Q: What does an ML model of a dielectric-dependent hybrid with spin–orbit coupling give for BaZrO3/Ba0.5Sr0.5ZrO3 on NdScO3(001) (remark: this method failed a lab check)?
A: The CBO (Ba<sub>0.5</sub>Sr<sub>0.5</sub>ZrO<sub>3</sub> − BaZrO<sub>3</sub>) is 0.2 eV.

Q: What does an ML model of a dielectric-dependent hybrid with spin–orbit coupling give for the β-(Al<sub>x</sub>Ga<sub>1−x</sub>)<sub>2</sub>O<sub>3</sub> (x = 0.625)/β-Sc<sub>1.25</sub>In<sub>0.25</sub>Ga<sub>0.5</sub>O<sub>3</sub> interface grown on β-AlGaO<sub>3</sub>(−201) (remark: this method failed a lab check)?
A: The CBO (β-Sc<sub>1.25</sub>In<sub>0.25</sub>Ga<sub>0.5</sub>O<sub>3</sub> − β-Al<sub>1.25</sub>Ga<sub>0.75</sub>O<sub>3</sub>) is -0.1 eV.